Machine-learning estimates, not calculations

crystal  theory  work of interfacial separation [J m-2]
film of Cu(111) [Fm-3m] on MnPd(110) [P4/mmm]  ML-estimated r2SCAN+rVV10  3.01
film of HfS3(001) [P21/m] on Ge2ON2(100) [Cmc21]  ML-estimated r2SCAN+rVV10  0.38